## HfB2/InGaP2 (110) stack
ML-r²SCAN with HSE06 band edges results
remark: this method failed a lab check
electron barrier: 0.72 eV

## YIr2 on Ge(110)
ML-r²SCAN with HSE06 band edges results
remark: this method failed a lab check
electron barrier: 0.50 eV

## Ti3Cu4/AlAs (001) stack
ML-r²SCAN with HSE06 band edges results
remark: this method failed a lab check
electron barrier: 0.73 eV

## TiCu/AlGaSb2 (110) stack
ML-r²SCAN with HSE06 band edges results
remark: this method failed a lab check
electron barrier: 0.31 eV

## TiSi/H-terminated diamond (100) stack
ML-r²SCAN with HSE06 band edges results
remark: this method failed a lab check
electron barrier: 4.84 eV

## RuO2/c-BN (001) stack
ML-r²SCAN with HSE06 band edges results
remark: this method failed a lab check
electron barrier: 4.35 eV

## Ti2In5/CdTe (110) stack
ML-r²SCAN with HSE06 band edges results
remark: this method failed a lab check
electron barrier: 0.19 eV

## Mg2Cu/AlGaN2 (0001) stack
ML-r²SCAN with HSE06 band edges results
remark: this method failed a lab check
electron barrier: 1.50 eV

## Pt2Te3 on InGaAs2(110)
ML-r²SCAN with HSE06 band edges results
remark: this method failed a lab check
electron barrier: 0.16 eV

## Al on O-terminated diamond(001)
ML-r²SCAN with HSE06 band edges results
remark: this method failed a lab check
electron barrier: 2.98 eV

## Au2Ga on SiGe(001)
ML-r²SCAN with HSE06 band edges results
remark: this method failed a lab check
electron barrier: 0.84 eV

## Zr3Cu4Si2/H-terminated diamond (111) stack
ML-r²SCAN with HSE06 band edges results
remark: this method failed a lab check
electron barrier: 4.67 eV

## La3Se4 on Si(110)
ML-r²SCAN with HSE06 band edges results
remark: this method failed a lab check
electron barrier: 0.37 eV

## WB/AlGaN2 (10-10) stack
ML-r²SCAN with HSE06 band edges results
remark: this method failed a lab check
electron barrier: 1.75 eV

## MoAl5/β-Ga2O3 (100) stack
ML-r²SCAN with HSE06 band edges results
remark: this method failed a lab check
electron barrier: -0.04 eV

## La3Se4/AlN (0001) stack
ML-r²SCAN with HSE06 band edges results
remark: this method failed a lab check
electron barrier: 1.15 eV

## Nb3Au on InP(110)
ML-r²SCAN with HSE06 band edges results
remark: this method failed a lab check
electron barrier: 0.34 eV

## NbN/GaN (10-10) stack
ML-r²SCAN with HSE06 band edges results
remark: this method failed a lab check
electron barrier: 0.81 eV

## HfW2/F-terminated diamond (110) stack
ML-r²SCAN with HSE06 band edges results
remark: this method failed a lab check
electron barrier: 1.07 eV

## Ta2Ni/Cd2SeTe (001) stack
ML-r²SCAN with HSE06 band edges results
remark: this method failed a lab check
electron barrier: 0.10 eV

## ErPt2/ZnSe (001) stack
ML-r²SCAN with HSE06 band edges results
remark: this method failed a lab check; 4f levels left out
electron barrier: 0.70 eV

## ZrNi2Ga/Si (111) stack, with Zn segregation
ML-r²SCAN with HSE06 band edges results
remark: this method failed a lab check
electron barrier: 0.41 eV

## Nb3Ga2/AlP (001) stack
ML-r²SCAN with HSE06 band edges results
remark: this method failed a lab check
electron barrier: 0.59 eV

## Tl/c-BN (001) stack
ML-r²SCAN with HSE06 band edges results
remark: this method failed a lab check
electron barrier: 2.99 eV

## Zr2Ni on ZnO(000-1)
ML-r²SCAN with HSE06 band edges results
remark: this method failed a lab check
electron barrier: -0.12 eV

## CuSe2/c-BN (110) stack
ML-r²SCAN with HSE06 band edges results
remark: this method failed a lab check
electron barrier: 3.00 eV

## ZrRu2 on Si(110), with segregated H
ML-r²SCAN with HSE06 band edges results
remark: this method failed a lab check
electron barrier: 0.43 eV

## Sc2Sb/Si (100) stack, with Ir segregation
ML-r²SCAN with HSE06 band edges results
remark: this method failed a lab check
electron barrier: 0.19 eV

## MoP/ZnO (0001) stack
ML-r²SCAN with HSE06 band edges results
remark: this method failed a lab check
electron barrier: -0.11 eV

## Zr2Ga/Si (111) stack, with Se segregation
ML-r²SCAN with HSE06 band edges results
remark: this method failed a lab check
electron barrier: 0.37 eV

## Zn on In2AsP(110)
ML-r²SCAN with HSE06 band edges results
remark: this method failed a lab check
electron barrier: -0.01 eV

## V3Si/AlN (000-1) stack
ML-r²SCAN with HSE06 band edges results
remark: this method failed a lab check
electron barrier: 2.29 eV